Machine-learning estimates, not calculations

crystal, functional, remark, ideal work of separation [J m-2]
P-3m1 AgScSe2(10-12) on Fm-3m K2S(111), surrogate r2SCAN+rVV10, -, 0.43
NbPd3(101) [I4/mmm] on Li2Te(111) [Fm-3m], surrogate r2SCAN+rVV10, this method failed a lab check: work of separation, 1.29
NbIr(110) [P4/mmm] on ZrIr3(100) [Pm-3m], surrogate r2SCAN+rVV10, -, 7.69
Gd3BiO3(100) [C2/m] on Ge(110) [Fd-3m], surrogate r2SCAN+rVV10, -, 1.34
Y4C5(010) [Pbam] on Ta(110) [Im-3m], surrogate r2SCAN+rVV10, -, 3.84
AlTi4N3(0001) [P6_3/mmc] on ThTe(110) [Pm-3m], surrogate r2SCAN+rVV10, -, 2.71
Nb4O5(100) [P4_2/nmc] on Au(110) [Fm-3m], surrogate r2SCAN+rVV10, -, 3
R3m NiS(11-20) on P21/c Ba3As14(010), surrogate r2SCAN+rVV10, this method failed a lab check: work of separation, 0.72
NbC(100) [Fm-3m] on SrGa4(112) [I4/mmm], surrogate r2SCAN+rVV10, -, 1.4
Pnnm CuSe2(010) on P-3m1 SnSe2(0001), surrogate r2SCAN+rVV10, this method failed a lab check: work of separation, 0.25
interface between Pd(001) and litharge-type SnO(001), surrogate r2SCAN+rVV10, this method failed a lab check: a work of adhesion's change between two substrates, 2.28
interface between K(110) and rock salt-type KCl(001), surrogate r2SCAN+rVV10, this method failed a lab check: a work of adhesion's change between two substrates, 0.21
TiRe(110) [Pm-3m] on ThTe(100) [Pm-3m], surrogate r2SCAN+rVV10, -, 3.84
Al(100) [Fm-3m] on BaMoO3(110) [Pm-3m], surrogate r2SCAN+rVV10, -, 1.49
Cmcm ScSi(010) on P-62m CaAgP(10-10), surrogate r2SCAN+rVV10, this method failed a lab check: work of separation, 1.92
P-6m2 NbN(10-10) on I-4 ZnAl2Te4(100), surrogate r2SCAN+rVV10, this method failed a lab check: work of separation, 0.3
P21/m MoTe2(001) on Immm CsS(011), surrogate r2SCAN+rVV10, this method failed a lab check: work of separation, 0.28
Cmcm CrB(010) on C2/m TiO(201), surrogate r2SCAN+rVV10, -, 4.12
Pm-3m YbHg(110) on Pnma TcP3(100), surrogate r2SCAN+rVV10, this method failed a lab check: work of separation, 2.11
Ti2O3(0001) [R-3c] on Co2AlSi2(0001) [P-3m1], surrogate r2SCAN+rVV10, -, 2.09
ScB2(11-20) [P6/mmm] on WO3(001) [P4/nmm], surrogate r2SCAN+rVV10, this method failed a lab check: work of separation, 2.39
V3Ge(110) [Pm-3n] on LaRh2(111) [Fd-3m], surrogate r2SCAN+rVV10, -, 3.73
P4/mmm TiAlN2(001) [rock salt (100)] on F-43m InAs(100), surrogate r2SCAN+rVV10, this method failed a lab check: work of separation, 1.43
Fm-3m Ir2P(111) on Pm-3m HfRu(100), surrogate r2SCAN+rVV10, -, 5.03
Cu(110) [Fm-3m] on TmIn3(111) [Pm-3m], surrogate r2SCAN+rVV10, -, 2.46
CaCl2(010) [Pnnm] on ScNiSb(110) [F-43m], surrogate r2SCAN+rVV10, -, 1.18
YCu5(0001) [P6/mmm] on Os(0001) [P6_3/mmc], surrogate r2SCAN+rVV10, -, 4.36
W(100) [Im-3m] on ThSe(100) [Fm-3m], surrogate r2SCAN+rVV10, -, 2.48
TaSi2(0001) [P6_422] on TlInTe2(110) [I4/mcm], surrogate r2SCAN+rVV10, this method failed a lab check: work of separation, 1.36
interface between Li(110) and N-ended ε-Fe2N-type Ta2N(0001), surrogate r2SCAN+rVV10, "this method has passed no lab check, and failed one on pairs that react", 2.77
Ni3B(010) [Pnma] on CoAl(110) [Pm-3m], surrogate r2SCAN+rVV10, -, 4.51
P212121 As2O5(100) on Fm-3m LiH(100), surrogate r2SCAN+rVV10, -, 1.75